Estimates, from a fitted model

fwiw the ML-estimated refractive index of BeSiAs2 (space group I-42d) is 3.1
fwiw the ML-estimated stiffness coefficient C44 of Ce3O10Ti2 is 57 GPa
fwiw the ML-estimated band gap E_g of In4SnS7 is 1.2 electron volts
fwiw the ML-estimated static dielectric constant of Y2MnCuO6 is 16.2
fwiw the ML-estimated band gap E_g of I41/amd GaVO4 is 3.1 electron volts
fwiw the ML-estimated rigidity of Sn0.96Ge0.04O2 is 104 gigapascals
fwiw the ML-estimated bulk modulus of Ba3MoBi2O9 is 71 GPa
fwiw the ML-estimated coefficient of thermal conductivity of SrFCaBiO3 is 1.3 W/(m K)
fwiw the ML-estimated band gap E_g of P21/m Zr0.86Ti0.14S3 is 1.7 electron volts
fwiw the ML-estimated static dielectric constant of Al0.91B0.09N is 7.7
fwiw the ML-estimated elastic constant C11 of GaFe2S is 192 GPa
fwiw the ML-estimated band gap E_g of KSr2LuAl4Se10 is 3.0 electron volts
fwiw the ML-estimated mean atomic volume of Na2MgGeO4 is 13.37 Å³ per atom
fwiw the ML-estimated Debye temperature Θ_D of Mg2.92Ba0.08Sb1.4925Bi0.4975Te0.01 is 213 kelvins
fwiw the ML-estimated Debye temperature Θ_D of CeSnPd2 is 201 kelvins
fwiw the ML-estimated Debye temperature Θ_D of Mn0.1Sn0.9O0.1S0.9 is 216 kelvins